According to ML-r2SCAN+D3, amorphous Ge10Si19Sb7Se64 (remark: a learned potential made the glass) has a per-atom formation energy of -0.30 eV per atom. According to ML-r²SCAN, the (131) Ni4Ca3Si2 surface (No. 12) has a work function Φ of 3.47 eV. According to ML-r²SCAN, Bi2NiTb6 (No. 189) has a ΔH_f of -0.63 eV per atom. At the ML-r²SCAN level, Mn2UMg7La14Ge16 (No. 139) shows a free-carrier plasma frequency of 1.29 eV. According to ML-r2SCAN+D3, amorphous Ga9Si10Te81 (remark: a learned potential made the glass) has a per-atom formation energy of 0.00 eV per atom. At the ML-r²SCAN level, ordered Ge0.5Sn0.5As (No. 8) shows an estimated bandgap of 0.07 eV. According to ML-r2SCAN with HSE06's shift, amorphous Si0.56Al0.44O0.612N0.779 (remark: a learned potential made the glass; this method failed a lab check) has an estimated optical band gap (Tauc) of 4.96 eV. At the ML-r2SCAN with HSE06 band edges level, Hf5Si3 deposited on AlSb(110) (remark: this method failed a lab check) shows a Φ_Bn of 0.84 eV. At the ML-r²SCAN level, Li2CaMo6Se8 (P-1) shows a shear modulus of elasticity of 31.7 GPa. At the ML-r²SCAN level, amorphous Si86Nb10Al4 oxide (remark: a learned potential made the glass) shows a static relative permittivity of 4.44. According to ML-r²SCAN, a neutral Y monovacancy in NiY2 (No. 123) (Y-rich) has an E_f of 1.91 eV. According to ML-r²SCAN, VC (No. 194) has a free-carrier plasma frequency of 3.90 eV. According to ML-r2SCAN+rVV10 with HSE06 band edges, hexagonal VB2(10-12)/orthorhombic GaO2H(100) (remark: this method failed a lab check) has a Φ_Bn of 0.81 eV. At the ML-r2SCAN+rVV10 level, Fm-3m Na2O(111) on Cmc21 Ca3Ti2O7(100) (remark: this method failed a lab check) shows a work of separation of 0.78 J/m2. According to ML-r2SCAN+rVV10, the hexagonal AlN(11-20)/monoclinic TaON(100) interface (remark: this method failed a lab check) has a work of separation of 3.41 J/m2. At the ML-r2SCAN+rVV10 level, the cubic ScB12(111)/zinc-blende ZnTe(100) interface (remark: this method failed a lab check) shows a work of separation of 1.29 J/m2.